The following values are all machine-learning estimates of the named functional's results, rather than calculations or measurements. Some random noise has been added.

Result for Ag(111) in contact with N-terminated Ta₂N(112̄1) across an interface containing hydrogen at 11.8 atoms per nm² (remark: this method has passed no lab check, and failed one on pairs that react), estimated r2SCAN+rVV10 level, relaxed work of separation: 1.11 J/m2.
Note that the estimated r2SCAN+rVV10 work of separation for a film of Cu(001) on MoSi₂(001) with carbon at a coverage of 0.62 ML at the interface (remark: this method has passed no lab check, and failed one on pairs that react) is 2.0 J/m2.
According to estimated r2SCAN+rVV10, the separation energy per unit area (after relaxation, impurity kept on the side that minimizes the energy) for Pb(111) on B-terminated TaB₂(0001) with nitrogen at 9.4 atoms per nm² where the two meet (remark: this method has passed no lab check, and failed one on pairs that react) equals 0.5 J/m2.
The estimated DFT (r2SCAN) prediction for the solute segregation energy (energy with the dopant at its preferred interface site less that with it in the semiconductor) of phosphorus on a host lattice site at the buried interface of Cr₃Ge (A15)-covered Ge(111) (remark: an idealized interface) is about -2.4 eV.
Q: What is the estimated DFT (r2SCAN) segregation energy (minimum dopant energy over interface sites minus its energy within the semiconductor) for an extra tantalum atom between lattice sites at the interface that Si(110) forms with YC₂ (relaxed from COD 1532420) (remark: an idealized interface)? A: -2.3 eV.
Using estimated hybrid DFT (HSE06), we find that the association energy (neutral pair from neutral constituents, isolated defects minus complex) for a Mn–Te defect pair (MnGe–TeGe) in diamond-cubic germanium is about 2.3 eV.
If you need the binding energy E_b (neutral defects, positive means attraction) for a pair made of a C atom occupying a Zn lattice site and a Mo atom occupying a Zn lattice site in cubic zinc sulfide, estimated hybrid DFT (HSE06) gives 1.3 eV.
Note on one nitrogen atom in place of a host Si atom at the boundary between Si(001) and a film of a-AlO₁.₂₉N₀.₁₄ (remark: an idealized interface; a learned potential made the glass): minimum segregation energy (interface minus semiconductor interior, at the most favourable site) with estimated DFT (r2SCAN) is about -1.7 eV.
With exchange and correlation described by estimated DFT (r2SCAN), the segregation energy for a single fluorine interstitial at the Si(111) face beneath a layer of ErBi (remark: an idealized interface) is -3.12 eV.
Evaluating the best-site segregation energy (interface minus semiconductor interior) for interstitial ruthenium at the boundary between Si(001) and a film of a-Ga₀.₉Al₀.₁O₁.₅ (remark: an idealized interface; a learned potential made the glass) with estimated DFT (r2SCAN) gives about -0.3 eV.
The interstitial trapping energy that estimated hybrid DFT (HSE06) assigns to the defect in silicon (Si) made by adding interstitial molybdenum to a vacancy whose nearest neighbours include three C (remark: all defects neutral) is 3.97 eV.
Within the estimated r2SCAN+rVV10 approximation, the work of separation (relaxed separated slabs minus the joined interface, per unit area, with the impurity on its preferred side) for the interface between Ba(110) and MgO(001) containing aluminum impurities at 4.7e14 cm⁻² (remark: this method failed a lab check: a work of adhesion's change between two substrates) takes the value 0.4 J/m2.
